Compound  Space group  System  Functional  Formation energy [eV]
Ca₂RhZn₄Si₃  P4̄m2, no. 115  neutral Rh vacancy (VRh), in the rhodium-rich limit  ML-r2SCAN  1.44
Zn2Ga2O5  Cmcm  neutral Ga vacancy, Ga-rich  ML-r2SCAN  7.83
BeHf₄Mn₂Cl₁₂  P1, no. 1  neutral Cl vacancy (VCl), in the chlorine-rich limit  ML-r2SCAN+rVV10  4.32
Cr₃GeB₄  P6̄m2, no. 187  neutral Cr vacancy (VCr), in the chromium-rich limit  ML-r2SCAN  1.96
Cu₂SrSnTeSe₃  Cm, no. 8  neutral Cu vacancy (VCu), in the copper-rich limit  ML-r2SCAN  0.09
PtZn₂Sn₂  P4/nmm, no. 129  neutral Sn vacancy (VSn), in the tin-rich limit  ML-r2SCAN  0.81
NiZnGe  I4/mmm  neutral Ni vacancy, Ni-rich  ML-r2SCAN  1.04
Ba₃SnSeS₃  Cm, no. 8  neutral Se vacancy (VSe), in the selenium-rich limit  ML-r2SCAN  3.64
CaAl₂O₄  Fd3̄m, no. 227  neutral O vacancy (VO), in the oxygen-rich limit  ML-r2SCAN  6.59
ordered Hf₀.₅Ti₀.₅O₂  I4₁md, no. 109  neutral O vacancy (VO), in the oxygen-rich limit  ML-r2SCAN  5.96
Mn4Co4La4SnSb3  P-43m  neutral Co vacancy, Co-rich  ML-r2SCAN  -0.26
Ca₆NbV₂N₉  Cmce, no. 64  neutral N vacancy (Vac_N), in the nitrogen-rich limit  ML-r2SCAN  3.22